Estimates for ideal, clean interfaces

Cmcm TiSi2(021) on Fd-3m LuRh2(100) was studied in surrogate r²SCAN+rVV10, where its work of separation per unit area equals 3.96 J m-2.